Machine-learning estimates, not calculations

crystal & theory & W_sep [J m-2] \\
\hline
GaAs(110)/Mg2Sn(110) junction & estimated r²SCAN+rVV10 & 0.8 \\